# Neural-network predictions for known or invented materials

Al2InSb3 (#9), Sb_{In}
functional: ML-r2SCAN+rVV10 with HSE06 band edges
remark: further charges may be stable
transition level above valence band (+1/0): 0.8 eV

BeCdSe2 (P3m1), interstitial Se
functional: ML-DFT-HSE06
remark: further charges may be stable
transition level above valence band (+1/0): 0.4 eV

Sr3NF3 (#11), Sr_{i}
functional: ML-DFT-HSE06
remark: further charges may be stable
transition level above valence band (+1/0): 2.7 eV

ZnGeO3 (#148), Sr_{O}
functional: ML-r2SCAN with HSE06 band edges
remark: further charges may be stable
transition level above valence band (+1/0): 3.7 eV

MgAsSe (#62), V_{Se}
functional: ML-r2SCAN with HSE06 band edges
remark: further charges may be stable
transition level above valence band (+1/0): 0.6 eV

PbSnV2O8 (C2/m), Sb on Sn's site
functional: ML-r2SCAN with HSE06 band edges
remark: further charges may be stable
transition level above valence band (+1/0): 2.9 eV

ZnS (P3m1), F on S's site
functional: ML-DFT-HSE06
remark: further charges may be stable
transition level above valence band (+1/0): 2.8 eV

SnCdCu2Se2S2 (#42), Sb_{Sn}
functional: ML-DFT-HSE06
remark: further charges may be stable
transition level above valence band (+1/0): 0.7 eV

AlSr2CaO4F (#140), V_{O}
functional: ML-DFT-HSE06
remark: further charges may be stable
transition level above valence band (+1/0): 3.5 eV

SbAgTe2 (#113), Ag_{i}
functional: ML-DFT-HSE06
remark: further charges may be stable
transition level above valence band (+1/0): 0.6 eV

BeCd3Se4 (#121), Cd_{Se}
functional: ML-r2SCAN with HSE06 band edges
remark: further charges may be stable
transition level above valence band (+1/0): 1.6 eV

Bi2S3 (Fdd2), I on S's site
functional: ML-DD-RSH-CAM
remark: further charges may be stable
transition level above valence band (+1/0): 1.5 eV